ML-r2SCAN+rVV10 gives amorphous Sb81Si19 oxide (remark: a learned potential made the glass) a mass per unit volume of 5.06 g/cm3.
ML-r2SCAN predicts that ZrO2 with a W3Ir overlayer, with 2 interfacial O atoms per nm² (remark: a learned potential made the glass; this method failed a lab check) has a WF_eff of 4.25 eV.
ML-r2SCAN+U+rVV10 predicts that VPo2F5 (space group P1) has a formation energy per atom of -2.26 eV atom⁻¹.
ML-r2SCAN predicts that HfO2 with a crystalline HfCoN2 overlayer, with 7 interfacial O atoms per nm² (remark: a learned potential made the glass) has a work of adhesion Wad for rigid separation of 3.75 J m⁻².